Pnma SrSnO3(010) on Fd-3m Si(110), fit 3 by ML-r2SCAN+rVV10 with HSE06 band edges => band offset VBM(SrSnO<sub>3</sub>) − VBM(Si) -2.82 eV
cubic CdS (110) grown on rhombohedral RbLaO<sub>2</sub> (10-14) by ML-r2SCAN+rVV10 with HSE06 band edges => band offset VBM(CdS) − VBM(RbLaO<sub>2</sub>) -0.02 eV
trigonal Pr<sub>2</sub>O<sub>2</sub>S (01-11) grown on cubic Si (100) by ML-r2SCAN+rVV10 with HSE06 band edges (remark: 4f levels left out) => band offset VBM(Pr<sub>2</sub>O<sub>2</sub>S) − VBM(Si) -2.30 eV
Pnma Ca3SiO(110) on R-3m Bi2Se3(0001) by ML-r2SCAN+rVV10 with HSE06 band edges => band offset VBM(Ca<sub>3</sub>SiO) − VBM(Bi<sub>2</sub>Se<sub>3</sub>) 1.21 eV
F-43m ZnS(110) on Pnma BaSi2O5(100) by ML-r2SCAN+rVV10 with HSE06 band edges => band offset VBM(ZnS) − VBM(BaSi<sub>2</sub>O<sub>5</sub>) 0.66 eV
P42/nmc ZrO2(100) on P21/m ScTe3(001), fit 2 by ML-r2SCAN+rVV10 with HSE06 band edges => band offset VBM(ZrO<sub>2</sub>) − VBM(ScTe<sub>3</sub>) -1.35 eV
cubic MgSe (100) grown on tetragonal BaSrTi<sub>2</sub>O<sub>6</sub> (110) [perovskite (100)] by ML-r2SCAN+rVV10 with HSE06 band edges => band offset VBM(MgSe) − VBM(BaSrTi<sub>2</sub>O<sub>6</sub>) 2.40 eV
tetragonal BiOBr (001) grown on cubic Si (110), fit 2 by ML-r2SCAN+rVV10 with HSE06 band edges => band offset VBM(BiOBr) − VBM(Si) -2.52 eV
monoclinic GeS<sub>2</sub> (001) grown on trigonal La<sub>2</sub>O<sub>3</sub> (0001) by ML-r2SCAN+rVV10 with HSE06 band edges => band offset VBM(GeS<sub>2</sub>) − VBM(La<sub>2</sub>O<sub>3</sub>) -0.73 eV
tetragonal Sr<sub>2</sub>TiO<sub>4</sub> (001) grown on tetragonal CuGaSe<sub>2</sub> (110) by ML-r2SCAN+rVV10 with HSE06 band edges => band offset VBM(Sr<sub>2</sub>TiO<sub>4</sub>) − VBM(CuGaSe<sub>2</sub>) -2.15 eV
hexagonal BN (0001) grown on tetragonal Bi<sub>2</sub>O<sub>2</sub>Te (103) by ML-r2SCAN+rVV10 with HSE06 band edges => band offset VBM(BN) − VBM(Bi<sub>2</sub>O<sub>2</sub>Te) -2.08 eV
tetragonal Ba<sub>2</sub>CaWO<sub>6</sub> (110) grown on trigonal BaSb<sub>2</sub>O<sub>6</sub> (11-20) by ML-r2SCAN+rVV10 with HSE06 band edges => band offset VBM(Ba<sub>2</sub>CaWO<sub>6</sub>) − VBM(BaSb<sub>2</sub>O<sub>6</sub>) 0.81 eV
cubic PbSe (111) grown on hexagonal K<sub>3</sub>As (0001) by ML-r2SCAN+rVV10 with HSE06 band edges => band offset VBM(PbSe) − VBM(K<sub>3</sub>As) 0.04 eV
Fm-3m NaF(100) on C2/c BiVO4(010) by ML-r2SCAN+rVV10 with HSE06 band edges => band offset VBM(NaF) − VBM(BiVO<sub>4</sub>) -1.98 eV
Fm-3m RbCl(100) on R-3m Ba3P2O8(0001) by ML-r2SCAN+rVV10 with HSE06 band edges => band offset VBM(RbCl) − VBM(Ba<sub>3</sub>P<sub>2</sub>O<sub>8</sub>) -1.01 eV
cubic C (100) grown on thortveitite-type In<sub>2</sub>Si<sub>2</sub>O<sub>7</sub> (110) by ML-r2SCAN+rVV10 with HSE06 band edges => band offset VBM(C) − VBM(In<sub>2</sub>Si<sub>2</sub>O<sub>7</sub>) 3.04 eV
Pbca HfO2(001) on P63/mmc MoSe2(0001) by ML-r2SCAN+rVV10 with HSE06 band edges => band offset VBM(HfO<sub>2</sub>) − VBM(MoSe<sub>2</sub>) -3.40 eV
P42/mnm MgF2(100) on P31c Ge3N4(10-10) by ML-r2SCAN+rVV10 with HSE06 band edges => band offset VBM(MgF<sub>2</sub>) − VBM(Ge<sub>3</sub>N<sub>4</sub>) -4.41 eV
tetragonal LaOF (001) grown on cubic AlAs (110) by ML-r2SCAN+rVV10 with HSE06 band edges => band offset VBM(LaOF) − VBM(AlAs) -2.87 eV
Pmc21 ScAlN2(010) [wurtzite (10-10)] on Immm CsS(011) by ML-r2SCAN+rVV10 with HSE06 band edges => band offset VBM(ScAlN<sub>2</sub>) − VBM(CsS) 0.23 eV
orthorhombic ScAlN<sub>2</sub> (110) [wurtzite (10-10)] grown on monoclinic MgWO<sub>4</sub> (010) by ML-r2SCAN+rVV10 with HSE06 band edges => band offset VBM(ScAlN<sub>2</sub>) − VBM(MgWO<sub>4</sub>) 2.77 eV
trigonal BaMg<sub>2</sub>P<sub>2</sub> (0001) grown on vacancy-ordered double perovskite Cs<sub>2</sub>ZrCl<sub>6</sub> (110) by ML-r2SCAN+rVV10 with HSE06 band edges => band offset VBM(BaMg<sub>2</sub>P<sub>2</sub>) − VBM(Cs<sub>2</sub>ZrCl<sub>6</sub>) 4.10 eV
orthorhombic Sr<sub>2</sub>SnS<sub>4</sub> (100) grown on hexagonal MoTe<sub>2</sub> (0001) by ML-r2SCAN+rVV10 with HSE06 band edges => band offset VBM(Sr<sub>2</sub>SnS<sub>4</sub>) − VBM(MoTe<sub>2</sub>) -0.57 eV
Fm-3m MgSe(100) on F-43m BP(100) by ML-r2SCAN+rVV10 with HSE06 band edges => band offset VBM(MgSe) − VBM(BP) -1.41 eV